Estimates from a network trained on simulations (not calculations)

With ML-r²SCAN, we obtain for NaLiTiSi6O15 (Cc) a hole density-of-states effective mass of 11.0 m0.
With ML-r²SCAN, we obtain for BiZn$_2$VO$_6$ (Pnma, orthorhombic) a hole density-of-states effective mass of 5.2 m0.
Calculations on SnSc$_2$Se$_4$ (Pnma, orthorhombic) with ML-r²SCAN yield a hole density-of-states effective mass of 0.94 m0.
Calculations on PtWO$_4$ (P2$_1$3, cubic) with ML-r²SCAN yield a hole density-of-states effective mass of 17.9 m0.
With ML-r²SCAN, we obtain for K$_4$Na$_8$V$_6$O$_{21}$ (C2/c, monoclinic) a hole density-of-states effective mass of 12.0 m0.
With ML-r²SCAN+rVV10, we obtain for Cs$_2$InAlO$_4$ (C2, monoclinic) a hole density-of-states effective mass of 8.8 m0.
With ML-r²SCAN+U, we obtain for FeTi$_5$(VO$_4$)$_6$ (P1, triclinic) a hole density-of-states effective mass of 7.5 m0.
Calculations on K$_3$Rh$_3$NpTe$_8$ (R$\bar{3}$m, rhombohedral) with ML-r²SCAN yield a hole density-of-states effective mass of 3.65 m0.